{"formula": "Ga4Ge3Sb4Se", "sg": "P1", "xc": "ML-r2SCAN+D4", "E_f [eV/atom]": -0.16}